Estimated by a model fitted to DFT

4H-SiC (P63mc), Pd on Si's site next to Sc on Si's site | estimated HSE06 | binding energy (positive if they attract) (between neutral defects) 0.47 eV
zinc-blende GaP (F-43m), Sr on Ga's site next to a vacancy of P | estimated HSE06 | binding energy (positive if they attract) (Sr_Ga(-1) + v_P(+3) → Sr_Ga–v_P(+2)) 2.42 eV